Surrogate-model predictions

Lu (10-10) (P6<sub>3</sub>/mmc) deposited on NbSe<sub>2</sub> (0001) (P6<sub>3</sub>/mmc)
functional: ML-estimated r²SCAN+rVV10
work of separation: 2.9 J/m²

CoAl (111) (Pm-3m) deposited on Bi<sub>4</sub>O<sub>7</sub> (010) (P-1)
functional: ML-estimated r²SCAN+rVV10
remark: this method failed a lab check: work of separation
work of separation: 2.5 J/m²

Os (10-11) (P6<sub>3</sub>/mmc) deposited on Hf<sub>2</sub>Te (100) (C2/m)
functional: ML-estimated r²SCAN+rVV10
work of separation: 3.7 J/m²

NbGe<sub>2</sub> (10-10) (P6<sub>2</sub>22) deposited on NbP (001) (I4<sub>1</sub>md)
functional: ML-estimated r²SCAN+rVV10
work of separation: 3.9 J/m²

TiSb<sub>2</sub> (101) (I4/mcm) deposited on WSi<sub>2</sub> (101) (I4/mmm)
functional: ML-estimated r²SCAN+rVV10
work of separation: 2 J/m²

Na (100) (Im-3m) deposited on AlP (110) (F-43m)
functional: ML-estimated r²SCAN+rVV10
remark: this method failed a lab check: work of separation
work of separation: 0.8 J/m²

Pt<sub>2</sub>Ge<sub>3</sub> (100) (Pnma) deposited on Ti<sub>3</sub>AlC (100) (Pm-3m)
functional: ML-estimated r²SCAN+rVV10
work of separation: 3.7 J/m²

TiB (101) (Pnma) deposited on Li (110) (Im-3m)
functional: ML-estimated r²SCAN+rVV10
work of separation: 2.6 J/m²

Cs<sub>2</sub>S<sub>3</sub> (110) (Cmc2<sub>1</sub>) deposited on CsN<sub>3</sub> (100) (I4/mcm)
functional: ML-estimated r²SCAN+rVV10
work of separation: 0.3 J/m²

P-3m1 AgScSe2(10-10) on I222 Ag2BaSnS4(010)
functional: ML-estimated r²SCAN+rVV10
work of separation: 0.8 J/m²

RuO<sub>2</sub> (110) (P4<sub>2</sub>/mnm) deposited on CdTe (100) (F-43m)
functional: ML-estimated r²SCAN+rVV10
remark: this method failed a lab check: work of separation
work of separation: 0.9 J/m²

La<sub>2</sub>SiO<sub>5</sub> (100) (P2<sub>1</sub>/c) deposited on Nb<sub>2</sub>O<sub>5</sub> (111) (C2/c)
functional: ML-estimated r²SCAN+rVV10
work of separation: 1.5 J/m²

RbI (110) (Fm-3m) deposited on LiO (11-20) (P6<sub>3</sub>/mmc)
functional: ML-estimated r²SCAN+rVV10
work of separation: 0.6 J/m²

Fm-3m TaN(100) on R-3m Bi2GeTe4(0001)
functional: ML-estimated r²SCAN+rVV10
remark: this method failed a lab check: work of separation
work of separation: 0.9 J/m²

Co<sub>2</sub>FeAl (110) (Fm-3m) deposited on PtSn (10-10) (P6<sub>3</sub>/mmc)
functional: ML-estimated r²SCAN+rVV10
work of separation: 2.7 J/m²

Ti<sub>3</sub>Al (0001) (P6<sub>3</sub>/mmc) deposited on Bi<sub>2</sub>GeTe<sub>4</sub> (0001) (R-3m)
functional: ML-estimated r²SCAN+rVV10
remark: this method failed a lab check: work of separation
work of separation: 1.6 J/m²